A fitted model's guesses

According to ML-r²SCAN, intermetallic FeNiSn in No. 216 has a lead of parallel spins over the best other order of 70 meV per magnetic atom.

At the ML-r²SCAN level, intermetallic ZnAu3Al2 in No. 123 shows an elastic constant (C12) of 127 GPa.